Formula & Functional & Remark & Schottky barrier height for electrons [eV] \\
\hline
rhenium trioxide–β-Ga2O3(001) interface & ML-r2SCAN with HSE06 band edges & this method failed a lab check & 1.6 \\
yttrium–O-terminated diamond(100) interface & ML-r2SCAN with HSE06 band edges & this method failed a lab check & 4.0 \\
PtTe–silicon(111) interface, with C segregated at the interface & ML-r2SCAN with HSE06 band edges & this method failed a lab check & 0.6 \\
Nb2AlC–AlGaSb2(001) interface & ML-r2SCAN with HSE06 band edges & this method failed a lab check & 0.4 \\
YSe on GaAs(110) & ML-r2SCAN with HSE06 band edges & this method failed a lab check & 0.8 \\
ZrRh3 on Si(001), with segregated B & ML-r2SCAN with HSE06 band edges & this method failed a lab check & 0.6 \\
PtTe2 on AlGaN2(0001) & ML-r2SCAN with HSE06 band edges & this method failed a lab check & 1.0 \\
ScNi2Ga–zinc oxide (000-1) interface & ML-r2SCAN with HSE06 band edges & this method failed a lab check & -0.1 \\
Y3Si5–4H-SiC(000-1) interface & ML-r2SCAN with HSE06 band edges & this method failed a lab check & 2.1 \\
Ca3Au–SiGe(110) interface & ML-r2SCAN with HSE06 band edges & this method failed a lab check & 0.7 \\
palladium monotelluride–silicon(111) interface, with B segregated at the interface & ML-r2SCAN with HSE06 band edges & this method failed a lab check & 0.7 \\
Nb2Se3 on AlGaN2(10-10) & ML-r2SCAN with HSE06 band edges & this method failed a lab check & 2.0 \\
ZrRu–zinc oxide (0001) interface & ML-r2SCAN with HSE06 band edges & this method failed a lab check & -0.7 \\
ErPt3–α-Ga2O3(0001) interface & ML-r2SCAN with HSE06 band edges & this method failed a lab check; 4f levels left out & 0.7 \\
dititanium nitride–zinc telluride (001) interface & ML-r2SCAN with HSE06 band edges & this method failed a lab check & 1.3 \\
dititanium nitride–indium phosphide (100) interface & ML-r2SCAN with HSE06 band edges & this method failed a lab check & 0.4 \\
La5Si3–gallium nitride (0001) interface & ML-r2SCAN with HSE06 band edges & this method failed a lab check & 0.4 \\
Lu5Si3–silicon(110) interface, with P segregated at the interface & ML-r2SCAN with HSE06 band edges & this method failed a lab check & 0.3 \\
cobalt distannide–zinc oxide (0001) interface & ML-r2SCAN with HSE06 band edges & this method failed a lab check & -0.3 \\
RhPb2–β-Ga2O3(001) interface & ML-r2SCAN with HSE06 band edges & this method failed a lab check & 0.8 \\
molybdenum mononitride–gallium nitride (000-1) interface & ML-r2SCAN with HSE06 band edges & this method failed a lab check & 1.5 \\
dimolybdenum boride–gallium arsenide (110) interface & ML-r2SCAN with HSE06 band edges & this method failed a lab check & 0.5 \\
LaSn3 on InAlP2(110) & ML-r2SCAN with HSE06 band edges & this method failed a lab check & 1.1 \\
VNi2–aluminum phosphide (001) interface & ML-r2SCAN with HSE06 band edges & this method failed a lab check & 0.8 \\